Estimates for ideal, clean interfaces

Al (111) on a CaWO4 (112) (scheelite type) substrate | ML-predicted r2SCAN+rVV10 (remark: this method failed a lab check: a work of adhesion's change between two substrates) | separation work 0.65 J/m2
rhombohedral NaNO3 (0001)/SiO2 (101) (P41212) stack | ML-predicted r2SCAN+rVV10 | ideal work of separation (W_sep) 1.79 J/m2
cubic SrZrO3 (110)/tetragonal GeO2 (110) stack | ML-predicted r2SCAN+rVV10 | ideal work of separation (W_sep) 1.17 J/m2
V (110) on an In2O3 (01−12) (corundum structure) substrate | ML-predicted r2SCAN+rVV10 (remark: this method failed a lab check: a work of adhesion's change between two substrates) | separation work 4.11 J/m2
orthorhombic InS (010)/trigonal CaZn2P2 (0001) stack | ML-predicted r2SCAN+rVV10 | ideal work of separation (W_sep) 0.65 J/m2
monoclinic TaSb2 (20-1)/tetragonal W2B (101) stack | ML-predicted r2SCAN+rVV10 | ideal work of separation (W_sep) 2.81 J/m2
Fddd TiSi2(001) on Fm-3m PbF2(110) | ML-predicted r2SCAN+rVV10 (remark: this method failed a lab check: work of separation) | ideal work of separation (W_sep) 1.14 J/m2
orthorhombic BiTaO4 (110)/orthorhombic SrZnO2 (101) stack | ML-predicted r2SCAN+rVV10 | ideal work of separation (W_sep) 1.25 J/m2